All results below come from a machine-learned surrogate that estimates what the named method would give; none is a calculation or measurement. Some random noise has been added.

The incremental binding energy (separate cluster and interstitial minus the combined complex, all neutral) obtained with ML-predicted HSE06 for the H interstitial bound to a vacancy whose nearest neighbours include two C in silicon is 2.9 eV.
The ML-predicted r2SCAN value of the best-site segregation energy for the Nb_i defect where Rh2Sb meets Si(110) (remark: an idealized interface) is -2.6 eV.
The defect-pair binding energy for a complex of W occupying one Zr site and the Pt interstitial at nearest-neighbour separation in monoclinic ZrO2 (remark: all defects neutral), according to ML-predicted HSE06, is 2.6 eV.
The relaxed separation work obtained with ML-predicted r2SCAN+rVV10 for the Sb(0001)/TaN-ended ε-TaN-type TaN(11-21) interface after the addition of C at 12.9 atoms per nm² (remark: this method has passed no lab check, and failed one on pairs that react) is 0.3 J/m².
System: the Si_Zn substitutional defect directly beside the Ag_Zn substitutional defect in wurtzite ZnO; functional: ML-predicted HSE06; binding energy (drop in energy from two distant neutral defects to one neutral pair): about 3.3 eV.
If you need the association energy (energy released on pairing, with all species neutral) for an extra Co atom between lattice sites immediately neighbouring Cl substituting for C in SiC (F-43m), ML-predicted HSE06 gives 1.24 eV.
The predicted binding energy (separated minus paired, all defects neutral) for an interstitial Ni atom in the first coordination shell of the Li_i defect in θ-Al2O3, using ML-predicted HSE06, is 1.0 eV.
The ML-predicted r2SCAN prediction for the work of adhesion (energy per area to part the interface into relaxed surfaces, leaving the impurity where the energy is lower) of W(110) on molybdenum disilicide-type MoSi2(101) with 13.6 atoms of O per square nanometre trapped beneath the film (remark: not checked against measurements) is 1.24 J/m2.
The ML-predicted r2SCAN result for the relaxed work of adhesion of Rh(111) in contact with LaAlO3(10-14) (rhombohedral perovskite structure) across an interface containing Mg at a dose of 6.6e14 cm^-2 (remark: not checked against measurements) is 1.3 J/m2.
The short answer is that the ML-predicted r2SCAN relaxed separation work for TiSi-ended Ti5Si3(10-11) (Mn5Si3 structure) coated with Cr(110), with Cl at a dose of 9.8e14 cm^-2 at the boundary (remark: not checked against measurements) is 0.81 J/m2.
The table lists the ML-predicted r2SCAN dopant segregation energy (best interface site relative to the semiconductor interior, negative if the interface is preferred) for an interstitial Ta atom located at the Ge(110)/Ta boundary (remark: an idealized interface) as -5.3 eV.
For reference, the ML-predicted r2SCAN interfacial work of separation (both surfaces relaxed, impurity retained by the one that binds it more strongly) for the Ga(010)/MgF2(110) (rutile structure) interface after the addition of S impurities at 5.9e14 cm⁻² (remark: not checked against measurements) is 0.2 J/m².
The relaxed work of separation obtained with ML-predicted r2SCAN+rVV10 for a film of NiAl(110) on WB(112) (α-MoB structure) with S at an areal density of 13.0 nm^-2 at the interface (remark: this method has passed no lab check, and failed one on pairs that react) is 2.1 J/m2.
Checked the ML-predicted r2SCAN minimum segregation energy (interface minus semiconductor interior, at the most favourable site) for the Al interstitial placed at the PdSi-on-Si(110) interface (remark: an idealized interface) and got about -2.16 eV.
The short answer is that the ML-predicted HSE06 interstitial trapping energy (energy before capture minus energy after, neutral charge states throughout) for an extra Ti atom between lattice sites trapped by a vacancy decorated with one Bi on adjacent substitutional sites in Si (Fd-3m) is about 2.6 eV.
Q: What is the ML-predicted HSE06 neutral complex binding energy for the Fe_i defect and an extra W atom between lattice sites on neighbouring sites in hafnon, HfSiO4? A: 0.7 eV.
For a pair of adjacent defects in AlN comprising an interstitial Au atom and Cl at a site normally held by N, the binding energy (neutral pair relative to its separate neutral parts, positive if bound) at the ML-predicted HSE06 level of theory is about 2.2 eV.
For reference, the ML-predicted HSE06 pairing energy (isolated neutral defects minus neutral pair, positive if bound) for substitutional Ba and B at a site normally held by Ge in adjacent positions in the germanium lattice is 0.99 eV.
